Approximate values from a learned model for materials that may not exist (not simulated directly).

When Va_Mo^{×} in cubic SrMo2O7 (space group Pa-3) (Mo-rich regime) is calculated with ML-r2SCAN+rVV10, the defect formation enthalpy ΔHf is 11.44 eV.

When a neutral Cd vacancy in CdGa12Cu2As12Se3 (space group Pmm2) (Cd-rich) is calculated with ML-r2SCAN+rVV10, the defect formation enthalpy ΔHf is 1.75 eV.

We ran ML-r²SCAN on a neutral Sb vacancy in La2SbSe (space group Cmcm) (Sb-rich) and found that its defect formation enthalpy ΔHf is 3.69 eV.

When Va_N^{×} in orthorhombic Y6Zr6Ti2N15 (space group Amm2) (N-rich regime) is calculated with ML-r²SCAN, the defect formation enthalpy ΔHf is 3.50 eV.

We ran ML-r²SCAN on a neutral Zn vacancy in Zn2Sn2As3P (space group C2) (Zn-rich) and found that its defect formation enthalpy ΔHf is 2.45 eV.

We ran ML-r²SCAN on Va_Pr^{×} in hexagonal praseodymium indate (PrInO3) (space group P63cm) (Pr-rich regime) and found that its defect formation enthalpy ΔHf is 14.07 eV.

When Va_N^{×} in orthorhombic Be2ScN (space group Cmcm) (N-rich regime) is calculated with ML-r²SCAN, the defect formation enthalpy ΔHf is 4.63 eV.

When a neutral S vacancy in Sc7NS7 (space group F-43m) (S-rich) is calculated with ML-r²SCAN, the defect formation enthalpy ΔHf is 4.45 eV.

We ran ML-r2SCAN+rVV10 on Va_Sr^{×} in orthorhombic ordered Sr0.6Ca0.4SnS2 (space group Pmc21) (Sr-rich regime) and found that its defect formation enthalpy ΔHf is 5.44 eV.

We ran ML-r²SCAN on Va_S^{×} in monoclinic Ba2Ge6S13 (space group C2/m) (S-rich regime) and found that its defect formation enthalpy ΔHf is 0.87 eV.

We ran ML-r²SCAN on Va_Y^{×} in rhombohedral CaY7Ag2Sn6As4 (space group R3m) (Y-rich regime) and found that its defect formation enthalpy ΔHf is 4.09 eV.

When Va_Co^{×} in orthorhombic Co4BeSi8 (space group Cmmm) (Co-rich regime) is calculated with ML-r²SCAN, the defect formation enthalpy ΔHf is 2.01 eV.

We ran ML-r²SCAN on Va_La^{×} in tetragonal LaSc4Al5 (space group P4/mmm) (La-rich regime) and found that its defect formation enthalpy ΔHf is 1.56 eV.

We ran ML-r²SCAN on Va_Sr^{×} in cubic strontium telluride (SrTe) (space group Fm-3m) (Sr-rich regime) and found that its defect formation enthalpy ΔHf is 6.49 eV.

We ran ML-r²SCAN on a neutral As vacancy in Ho3CaAs (space group Pnma) (As-rich) and found that its defect formation enthalpy ΔHf is 4.44 eV.

When Va_Ti^{×} in monoclinic CaMnTiN3 (space group Cc) (Ti-rich regime) is calculated with ML-r²SCAN, the defect formation enthalpy ΔHf is 6.59 eV.